Machine-learning estimates, not calculations

Imma MgB7(010) on Fddd SrN6(011) / ML-estimated r2SCAN+rVV10 / work of separation: 1.89 J/m^2
R32 Ni3Se2(10-11) on F-43m VFeSb(100) / ML-estimated r2SCAN+rVV10 (remark: this method failed a lab check: work of separation) / work of separation: 2.35 J/m^2
MgB$_{2}$(10$\bar{1}$1) deposited on Ta$_{5}$N$_{6}$(0001) / ML-estimated r2SCAN+rVV10 / work of separation: 2.73 J/m^2
orthorhombic ZrSi (001)/rhombohedral LiCoO2 (0001) junction / ML-estimated r2SCAN+rVV10 (remark: this method failed a lab check: work of separation) / work of separation: 1.03 J/m^2
P63/mcm Zr5Al3C(10-10) on Fm-3m Ag(100) / ML-estimated r2SCAN+rVV10 / work of separation: 2.82 J/m^2
MoP(10$\bar{1}$0) deposited on Zr$_{3}$AlN(001) / ML-estimated r2SCAN+rVV10 / work of separation: 3.36 J/m^2
I-4 Ni3P(101) on Fm-3m Mg2Sn(110) / ML-estimated r2SCAN+rVV10 (remark: this method failed a lab check: work of separation) / work of separation: 2.15 J/m^2
I41md NbP(101) on Pm-3m SrMg(110) / ML-estimated r2SCAN+rVV10 / work of separation: 2.54 J/m^2
Cu(111) on a TiO$_{2}$(001) (anatase structure) substrate / ML-estimated r2SCAN+rVV10 (remark: this method failed a lab check: a work of adhesion's change between two substrates) / work of separation: 1.07 J/m^2
CaAgAs(10$\bar{1}$0) deposited on Mg$_{2}$Sn(111) / ML-estimated r2SCAN+rVV10 / work of separation: 1.28 J/m^2
RuAl(110) on MoO2(100) (tugarinovite structure) / ML-estimated r2SCAN+rVV10 (remark: this method has passed no lab check, and failed one on pairs that react) / work of separation: 2.18 J/m^2
Ru(10$\bar{1}$1) deposited on YB$_{4}$(100) / ML-estimated r2SCAN+rVV10 / work of separation: 3.31 J/m^2
Fm-3m Xe(111) on P-3m1 Ba5Nb4O15(0001) / ML-estimated r2SCAN+rVV10 / work of separation: 0.2 J/m^2
HfC(100) deposited on HfTe$_{2}$(0001) / ML-estimated r2SCAN+rVV10 / work of separation: 0.67 J/m^2
Ti$_{3}$O(0001) deposited on YPt$_{3}$(111) / ML-estimated r2SCAN+rVV10 / work of separation: 5.19 J/m^2
hexagonal NbN(10$\bar{1}$2) deposited on WN(10$\bar{1}$0) / ML-estimated r2SCAN+rVV10 / work of separation: 3.7 J/m^2
P-6m2 WN(0001) on F-43m GaP(110) / ML-estimated r2SCAN+rVV10 (remark: this method failed a lab check: work of separation) / work of separation: 3.38 J/m^2
TbZn(111) deposited on Cu(100) / ML-estimated r2SCAN+rVV10 / work of separation: 2.73 J/m^2
Pnma Sb2S3(100) on Pnma LaGaO3(001) / ML-estimated r2SCAN+rVV10 / work of separation: 0.39 J/m^2
SrPd$_{2}$(111) deposited on GaS(0001) / ML-estimated r2SCAN+rVV10 (remark: this method failed a lab check: work of separation) / work of separation: 0.98 J/m^2
body-centered cubic W(110) deposited on Ca$_{3}$SiO(001) / ML-estimated r2SCAN+rVV10 (remark: this method failed a lab check: work of separation) / work of separation: 1.34 J/m^2
Zn(0001) on B-ended TiB2(0001) (aluminium diboride structure) / ML-estimated r2SCAN+rVV10 (remark: this method has passed no lab check, and failed one on pairs that react) / work of separation: 2.53 J/m^2
Pm-3m TiRu(110) on Fm-3m SnF3(110) / ML-estimated r2SCAN+rVV10 (remark: this method failed a lab check: work of separation) / work of separation: 2.55 J/m^2
I4/mcm Ta2B(001) on P63/mmc PdTe(10-10) / ML-estimated r2SCAN+rVV10 / work of separation: 3.06 J/m^2
Cd(0001) on a NbC(001) (rock salt structure) substrate / ML-estimated r2SCAN+rVV10 (remark: this method has passed no lab check, and failed one on pairs that react) / work of separation: 1.1 J/m^2
Nb$_{2}$Se(100) deposited on Rh(100) / ML-estimated r2SCAN+rVV10 / work of separation: 3.68 J/m^2
Hf$_{3}$Si$_{2}$(100) deposited on CaZrO$_{3}$(010) / ML-estimated r2SCAN+rVV10 (remark: this method failed a lab check: work of separation) / work of separation: 1.9 J/m^2
Immm V3B4(001) on Im-3m V(110) / ML-estimated r2SCAN+rVV10 / work of separation: 5.56 J/m^2
LiZn(110) deposited on SrCN$_{2}$(11$\bar{2}$0) / ML-estimated r2SCAN+rVV10 (remark: this method failed a lab check: work of separation) / work of separation: 1.05 J/m^2
TaSb$_{2}$(001) deposited on Ta$_{2}$GaC(0001) / ML-estimated r2SCAN+rVV10 / work of separation: 4.27 J/m^2
CuAl(11$\bar{2}$) deposited on Dy(10$\bar{1}$1) / ML-estimated r2SCAN+rVV10 / work of separation: 2.77 J/m^2
Mo$_{2}$N(101) deposited on Cu$_{2}$MgSiSe$_{4}$(010) / ML-estimated r2SCAN+rVV10 (remark: this method failed a lab check: work of separation) / work of separation: 1.91 J/m^2